Properties predicted by machine learning for materials that may not exist (not simulated directly).

When C10H6CoCl6BaO8 (P-1) is calculated with ML-r2SCAN+rVV10, the effective mass of holes is 21 m_e.

When Sn2MnSe3 (Pnma) is calculated with ML-r2SCAN (remark: without LO-TO splitting), the highest Γ-point phonon frequency is 216 cm⁻¹.

When the CaAg–F-terminated diamond(111) interface is calculated with ML-r2SCAN, the energy per unit interface area is -5.7 J/m^2.

When the Si1−xGex (x = 0.53125)/Ge heterojunction, coherently strained to (001)-oriented Ge0.90625Sn0.09375 is calculated with ML-HSE06 + spin-orbit coupling (remark: this method failed a lab check), the conduction band offset ΔEc (positive if lower in Si0.46875Ge0.53125) is 0.3 eV.

When ML MoSi2N4 contacted by Sb(0001) is calculated with ML-r2SCAN+rVV10, the unrelaxed work of adhesion is 0.2 J/m^2.

When Mg solute in Ru at 650 K is calculated with ML-r2SCAN, the grain boundary segregation free energy is -0.6 eV.

We ran ML-r2SCAN on Ru/Pd site exchange in Pd3Ru (I4/mmm) (charge: 0) and found that its swap energy ΔE_swap for two nearby atoms is 0.0 eV.

We ran ML-r2SCAN+rVV10 on Pd4SeS5 (C2/m) (remark: without LO-TO splitting) and found that its highest Γ-point phonon frequency is 373 cm⁻¹.

When non-crystalline Si18As16Se66 (at.%) is calculated with ML-r2SCAN+D3 (remark: a learned potential made the glass), the energy of formation is -0.2 eV/atom.

When Sr5Zn8CuPt3 (P-6c2) is calculated with ML-r2SCAN, the plasma energy ħω_p is 3.9 eV.

When a C6H4Cl3CsN2O3(010) slab (P21/m) is calculated with ML-r2SCAN+rVV10, the surface energy σ is 0.2 J/m^2.

We ran ML-r2SCAN+rVV10 on IrO2(110) deposited on Zn2PN3(100) (remark: this method failed a lab check) and found that its ideal work of separation is 1.5 J/m^2.

We ran ML-r2SCAN on a Sr3YGa4(112) slab (P4/mmm) and found that its surface energy σ is 0.7 J/m^2.

We ran ML-r2SCAN on the RuTi/a-HfSiO4 interface (remark: a learned potential made the glass; this method failed a lab check) and found that its gate electrode EWF is 4.1 eV.

We ran ML-r2SCAN with hybrid band edges on the a-Si0.8Pr0.2O1.9/GaAs interface (remark: a learned potential made the glass; this method failed a lab check; 4f levels left out) and found that its conduction band offset (CBO, barrier for electrons) is 3.3 eV.

When the CoSi–SiGe(110) interface is calculated with ML-r2SCAN with HSE06 band edges (remark: this method failed a lab check), the φBn is 0.7 eV.

We ran ML-r2SCAN on amorphous SiO2/HfO2 with an oxide layer of Be (remark: a learned potential made the glass; this method failed a lab check; the HfO2 is largely crystalline) and found that its change in threshold voltage is 0.05 V.

We ran ML-HSE06 on SrZrTiO5 (Pm-3) and found that its estimated band gap is 4.0 eV.

We ran ML-r2SCAN on Ca2Sr6Sn (C2/m) and found that its bulk modulus B0 is 15 GPa.

We ran ML-r2SCAN+rVV10 on Th3N4(0001) deposited on GaSb(110) (remark: this method failed a lab check) and found that its ideal work of separation is 0.8 J/m^2.

We ran ML-r2SCAN+rVV10 on ML GaTe contacted by IrTe2 and found that its unrelaxed work of adhesion is 0.3 J/m^2.

We ran ML-HSE06 on the Va_Na defect in K2NaSb (P63/mmc) (remark: further charges may be stable) and found that its (0/-) CTL above the VBM is 0.3 eV.

When a CsPO2NH(3-1-24) slab (R-3) is calculated with ML-r2SCAN, the surface energy σ is 0.2 J/m^2.

When a Ba2RhSn(0001) slab (R3m) is calculated with ML-r2SCAN+rVV10, the surface energy σ is 0.2 J/m^2.